Machine-learning estimates, not calculations

{"formula": "P6/mmm LaCu2(10-11) on Pna21 ZnGeN2(100)", "xc": "surrogate r2SCAN+rVV10", "remark": "this method failed a lab check: work of separation", "work of separation per unit area [J m⁻²]": 2.8}
{"formula": "trigonal Co2AlSi2(0001) on a hexagonal LaZn5(10-10) substrate", "xc": "surrogate r2SCAN+rVV10", "work of separation per unit area [J m⁻²]": 2.7}
{"formula": "cubic tantalum(110) on a cubic LaPb3(111) substrate", "xc": "surrogate r2SCAN+rVV10", "work of separation per unit area [J m⁻²]": 2.5}
{"formula": "Fm-3m TaC(100) on P-3m1 SnS2(0001)", "xc": "surrogate r2SCAN+rVV10", "remark": "this method failed a lab check: work of separation", "work of separation per unit area [J m⁻²]": 1}